# Estimates from a network trained on simulations for possibly hypothetical materials

Crystal  Space group  Functional  589 nm refractive index
KSc(SeO3)2  Pnma  ML-r²SCAN shifted to the HSE06 gap  1.82
Ra4Mo3WO12  #18  ML-r²SCAN shifted to the HSE06 gap  2.59
BrScF4  #31  ML-r²SCAN+U shifted to the HSE06 gap  1.64
SrMgGe  #198  ML-r²SCAN shifted to the HSE06 gap  4.78